Surrogate-model predictions

P4/nmm SrHCl(001) on I-42d AgGaS2(101) by ML-r²SCAN+rVV10 => interface separation energy 0.3 J m⁻²
PaIr3(111)/titanium digermanide (001) interface by ML-r²SCAN+rVV10 => interface separation energy 3.9 J m⁻²